crystal & space group & case & functional & result \\
\hline
CsSbS$_{2}$ & R$\bar{3}$m & - & ML-HSE & electronic permittivity 6.93 \\
Sc6Ti8Fe9Sb7As & R-3 & (10-11) surface & ML-r²SCAN & adsorption energy of S by r2SCAN -3.42 eV \\
BaNp(PO4)2 & C2/c & - & ML-r²SCAN and HSE06 & electronic permittivity 3.06 \\
Mn$_{6}$PtBa$_{12}$(10$\bar{1}$1) & R$\bar{3}$ & - & ML-r²SCAN & work function 2.31 eV \\
Be$_{2}$HgTe$_{3}$ & Imm2 & V$_{Be}^{0}$ defect, beryllium-rich environment & ML-r²SCAN & formation energy 1.91 eV \\
Y2RhGe3 & P63/mmc & - & ML-r²SCAN & plasma frequency 2.61 eV \\
Zr$_{10}$H$_{12}$FeN$_{6}$O$_{2}$NiS$_{4}$(011) & P$\bar{1}$ & from the bulk band edges & ML-r²SCAN+rVV10 & ionization potential 4.09 eV \\
MnCa$_{17}$Ba$_{9}$O$_{27}$ & P3m1 & - & ML-r²SCAN & shear modulus 51 GPa \\